Machine-learning estimates, not calculations

Task: estimate the ML-predicted HSE06 result for interstitial Cu next to interstitial Cu in HfO2 (space group Pca21).
Answer: complex binding energy, Cu_i(-1) + Cu_i(+1) → Cu_i–Cu_i(0) 0.87 eV